Formula, Space group, Functional, Remark, Predicted Eg [eV]
YSbS4, "Pnma, No. 62", ML-HSE06+D3, -, 1.80
TaInCoNiS4, "P21/m, No. 11", ML-HSE06, -, 0.49
Rb2Pb2Ge2O7, P-3m1, ML-HSE06, -, 4.33
TiW2Se4S2, P3m1, ML-HSE06, -, 0.06
ZnNiO(AsO4), Pnma, ML-HSE06, -, 1.84
Fr5Tl2Cl2, "Cmce, No. 64", ML-HSE06, -, 0.00
Rb3NaAg2As2, "Pm, No. 6", ML-HSE06, -, 1.59
Na7CaGe8O7N9, P1, ML-QSGW, -, 5.78
BaAsSe2F, "P-1, No. 2", ML-HSE06, -, 2.11
ErTl2Cu9O6, "I4/mcm, No. 140", ML-HSE06, 4f levels left out, 1.81
Cs3CaSn2Br9, "P-3c1, No. 165", ML-HSE06, -, 2.63
Cu3Ga3Hf5C8S4, "P1, No. 1", ML-HSE06, -, 0.00
C6H16O4SSn, "P-1, No. 2", ML-HSE06, -, 6.06
Ag7NbS6, "Cm, No. 8", ML-HSE06, -, 1.64
La2Hg3Bi2O9, "P42/mnm, No. 136", ML-evGW0, -, 3.32
BaAl2Cu2IrO8, "P21, No. 4", ML-HSE06, -, 1.87
CsMgAuSe2, Cmme, ML-HSE06, -, 2.93
Ra2BiTaO6, "C2/m, No. 12", ML-G0W0 with spin-orbit coupling, -, 3.52
CaBeI4, C2, ML-HSE06, -, 4.57
Hf7ZrO16, Pm, ML-HSE06, -, 5.76
Cs2TlAs, "Amm2, No. 38", ML-HSE06, -, 0.56
Sc2AgAuS4, "I-42d, No. 122", ML-HSE06, -, 2.27
Y4BiO4I, "Cmmm, No. 65", ML-GW (G0W0 from r2SCAN), -, 1.72
MgSiF6·6H2O, "P21/c, No. 14", ML-HSE06, -, 8.06